SnGa8In3 (P3m1, no. 156) was studied in ML-DFT-r2SCAN, where its imaginary dielectric function ε2 (interband only) at 1 eV equals 92.
Within ML-DFT-r2SCAN, Al2ZnAu2 (Pmmn, no. 59) is found to have an imaginary dielectric function ε2 (interband only) at 1 eV of 22.8.
Within ML-DFT-r2SCAN, Sn3PdLa4 (Pmm2, no. 25) is found to have an imaginary dielectric function ε2 (interband only) at 1 eV of 25.3.
Within ML-DFT-r2SCAN, IrSc2 (Cmcm, no. 63) is found to have an imaginary dielectric function ε2 (interband only) at 1 eV of 29.8.